Surrogate-model predictions

Compound & System & Theory & Remark & Result \\
\hline
2H-molybdenum disulphide & rhenium-beryllium pair (ReMo–BeMo) & estimated HSE06 hybrid DFT & - & E$_{bind}$ for neutral defects (energy cost of separating the pair) 1.29 eV \\
monoclinic hafnia & iron-carbon pair (FeHf–CO) & ML-estimated HSE06 hybrid DFT & shallow levels aren't counted & transition level ε(2+/+) measured from the VBM 3.1 eV \\
4H-silicon carbide & iron-carbon pair (Fe$_{\mathrm{i}}$–C$_{\mathrm{Si}}$) & estimated HSE06 hybrid DFT & - & E$_{bind}$ for (C$_{\mathrm{Si}}$-Fe$_{\mathrm{i}}$)$^{•}$ from C$_{\mathrm{Si}}^{×}$ + Fe$_{\mathrm{i}}^{•}$ (energy cost of separating the pair) 1.18 eV \\
bromellite (beryllia) & yttrium-antimony pair (YBe–SbBe) & surrogate HSE06 hybrid DFT & - & E$_{bind}$ for E$_{F}$ at the VBM (energy cost of separating the pair) -1.97 eV \\